Machine-learning estimates, not calculations

surrogate HSE06 predicts that the aluminum–magnesium complex (Al_Si–Mg_Si) in Si (remark: shallow levels aren't counted) has a transition level ε(0/-) measured down from the CBM of 0.75 eV.
estimated HSE06 predicts that the vacancy–nickel complex (V_O–Niᵢ) in alpha-Al₂O₃ (space group R3̄c) (remark: shallow levels aren't counted) has a transition level ε(4+/3+) measured down from the CBM of 6.26 eV.
surrogate HSE06 gives a vacancy of Ga next to interstitial O in β-Ga2O3 (space group C2/m) (remark: shallow levels aren't counted) a transition level ε(2+/+) measured down from the CBM of 3.14 eV.